crystal & symmetry & case & functional & result \\
\hline
InPd$_{2}$Ce & P6$_{3}$/mmc & (11$\bar{2}$2) surface & ML-RPBE & adsorption energy of O by RPBE -1.98 eV \\
ZnZr$_4$C$_2$N$_3$ (10-11) & P6$_3$/mmc, no. 194 & - & ML-RPBE & adsorption energy of H by RPBE -0.87 eV \\
CoBe$_5$ (110) & F-43m, no. 216 & - & ML-r²SCAN & adsorption energy of CH3 by r2SCAN -0.19 eV \\
Hf$_2$Ti$_3$Fe$_{15}$ (21-30) & P6$_3$/mmc, no. 194 & - & an ML model of the study of adsorption in HSE06+D4 (starting from r2SCAN's structures) & adsorption energy of N by HSE06+D4 -2.61 eV \\
Ta$_3$B$_4$ (112) & Immm, no. 71 & - & ML-RPBE & adsorption energy of H by RPBE -0.29 eV \\
ScNi$_4$Hf (010) & Cmmm, no. 65 & - & ML-RPBE & adsorption energy of CH3 by RPBE 0.36 eV \\
Y$_3$GaC (110) & Pm-3m, no. 221 & - & ML-RPBE & adsorption energy of N by RPBE -1.46 eV \\
HfNbSr$_2$ (10-14) & R-3m, no. 166 & - & an ML model of the study of adsorption in HSE06+D4 (starting from r2SCAN's structures) & adsorption energy of H by HSE06+D4 -0.94 eV \\
Mg6InGa5 & Immm & (112) surface & an ML model of the study of adsorption in HSE06 (starting from r2SCAN's structures) & adsorption energy of H by HSE06 -0.06 eV \\
Zn$_2$GeZrN$_4$ (010) & Pmn2$_1$, no. 31 & - & an ML model of the study of adsorption in HSE06 (starting from r2SCAN+rVV10's structures) & adsorption energy of C by HSE06 4.32 eV \\
Pt14AsTe13 & R3 & (0001) surface & ML-RPBE & adsorption energy of H by RPBE -0.11 eV \\
CrV$_3$S$_6$ (0001) & P6$_3$22, no. 182 & - & ML-RPBE & adsorption energy of O by RPBE -0.61 eV \\